Surrogate-model predictions

TiC (100) on NdHg (100) was studied in ML-r²SCAN+rVV10, where its ideal work of separation (W_sep) equals 2.29 J/m^2. Within ML-r²SCAN+rVV10, Lu2WO6 (001) on SrTiO3 (100) is found to have an ideal work of separation (W_sep) of 1.82 J/m^2. Within ML-r²SCAN+rVV10, R-3m Bi2Te3(0001) on P63/mmc MoS2(0001) is found to have an ideal work of separation (W_sep) of 0.27 J/m^2. rock-salt NbN (100) on TaB2 (10-11) was studied in ML-r²SCAN+rVV10, where its ideal work of separation (W_sep) equals 2.25 J/m^2. TiC (100) on Pt (111) was studied in ML-r²SCAN+rVV10, where its ideal work of separation (W_sep) equals 3.64 J/m^2. Within ML-r²SCAN+rVV10, I-42d ZnCN2(110) on Fddd Ag2SeO4(011) is found to have an ideal work of separation (W_sep) of 0.81 J/m^2. TiAl3 (112) on AlGaN2 (010) [wurtzite (10-10)] was studied in ML-r²SCAN+rVV10 (remark: this method failed a lab check: work of separation), where its ideal work of separation (W_sep) equals 2.49 J/m^2. Sn (100) on La2BiO2 (103) was studied in ML-r²SCAN+rVV10, where its ideal work of separation (W_sep) equals 0.91 J/m^2.